crystal; symmetry; method; effective mass (holes) [m₀]
ScSbTe3; P21/m; ML-r2SCAN+rVV10; 0.52